ML-r²SCAN+rVV10 predicts that a-(Ta2O5)0.817(Nb2O5)0.106(SiO2)0.077 (remark: a learned potential made the glass) has a mass density of 6.88 g cm⁻³.